{"formula": "F11 Ni6 O1", "sg": "Amm2, #38", "xc": "ML-r²SCAN+U shifted to the HSE06 gap", "estimated E_onset − Eg [eV]": 0.264}
{"formula": "F1 Nd1 Se1", "sg": "P6̄m2, #187", "case": "at 300 K", "xc": "ML-r2SCAN", "four-phonon percentage of the total scattering rate of heat-carrying phonons": 10.2}